These notes report only estimates from a machine-learned model of what the named methods would give, not calculations or measurements. Some random noise has been added.

Method: ML-estimated HSE06; property: trapping energy (energy released when the neutral cluster binds one more neutral interstitial); structure: a single Ni interstitial added to a monovacancy with one As substituted in its first shell in Si (Fd-3m); value: 3.7 eV.
Here the bulk-to-interface transfer energy (dopant energy at the best interface site minus that in the semiconductor) for C on a host lattice site at an interface site in the NiAl/Ge(110) stack (remark: an idealized interface) is given by ML-estimated r2SCAN as -0.3 eV.
Entry for the H interstitial at the Ni2Si/Ge(001) interface (remark: an idealized interface): ML-estimated r2SCAN interfacial segregation energy (energy at the preferred interface site, taking the semiconductor interior as zero) = about -1.80 eV.
Turning to Au(111) on V-ended cubic perovskite-type SrVO3(001) with 8.0 atoms of Mn per square nanometre between them (remark: this method has passed no lab check, and failed one on pairs that react), the ML-estimated r2SCAN+rVV10 relaxed adhesion energy (work per area to split the interface, minimized over which surface keeps the impurity) amounts to 2.3 J/m2.
The short answer is that the ML-estimated HSE06 defect-pair binding energy for Ca substituting for Ge and the Ca-on-Ge substitution on neighbouring sites in SiGe (F-43m) (remark: all defects neutral) is 2.2 eV.
